Approximate values from a learned model for possibly hypothetical materials (not first-principles results):

[ML-r²SCAN+rVV10] monolayer GeSe on CuZn(110): ideal work of separation (unrelaxed) = 1.1 J/m^2